To the reader: each result here is what a machine-learned model estimates the named functional would give, not a calculation or measurement. Some random noise has been added.

Density functional theory with estimated hybrid DFT (HSE06) puts the E_bind (positive means attraction) for neutral pair from neutral constituents for a pair made of an interstitial Zn atom and the O vacancy in sinoite (disilicon dinitride oxide) at 2.7 eV.
Within the estimated DFT (r2SCAN) approximation, the segregation energy per atom (most stable interface position minus a position inside the semiconductor) for the BaSi/Si (100) interface with Ga on a host lattice site (remark: an idealized interface) takes the value -1.1 eV.
In the estimated DFT (r2SCAN) description of the Nb_i defect at the buried interface of Yb-covered SiGe (100) (remark: an idealized interface), the interfacial segregation energy (energy at the preferred interface site, taking the semiconductor interior as zero) is -3.4 eV.
Using estimated r²SCAN+rVV10, we find that the relaxed work of separation (cost per unit area of detaching the film, with the impurity on the more favourable face) for the TiN (001)/B-terminated Ta2B (001) interface with B impurities at 8.2e14 cm⁻² (remark: this method has passed no lab check, and failed one on pairs that react) is 2.7 J/m².
The interface segregation energy (lowest-energy interface site minus semiconductor bulk site) obtained with estimated DFT (r2SCAN) for an interstitial Na atom in the interfacial region of LaSe/Si (111) (remark: an idealized interface) is -2.92 eV.
The entry for Sr on Si's site next to interstitial Fe in diamond cubic Si (Fd-3m) records the estimated hybrid DFT (HSE06) E_b (neutral pair from neutral constituents, energy released on pairing) as about 2.2 eV.
As for Zr at an interstitial site at the buried interface of SiO1.22N0.52-covered Si (100) (remark: an idealized interface; a learned potential made the glass), the energy of segregation (dopant at the optimal interface site minus dopant in the semiconductor) with estimated DFT (r2SCAN) comes out at 0.0 eV.
In estimated hybrid DFT (HSE06), the binding energy Eb (neutral pair from neutral constituents, positive means attraction) associated with Bi on Si's site next to interstitial Hf in zinc-blende SiGe (F-43m, an ordered alloy) is about 0.50 eV.
For the complex formed by a zinc atom occupying a boron lattice site and a nitrogen atom occupying an arsenic lattice site in cubic BAs, we find the estimated hybrid DFT (HSE06) complex binding energy for neutral defects (isolated defects minus complex) to be 1.8 eV.
The estimated hybrid DFT (HSE06) functional places the binding energy Eb (isolated defects minus complex) for neutral defects for the V_Ge-As_Si complex in zincblende SiGe (ordered alloy) at about 1.68 eV.
The estimated DFT (r2SCAN) prediction for the separation energy per unit area (after relaxation, impurity kept on the side that minimizes the energy) of Nb (110) on tetragonal zirconia-structured ZrO2 (101) with 2.9 atoms/nm² of F between them (remark: not checked against measurements) is about 1.1 J/m².
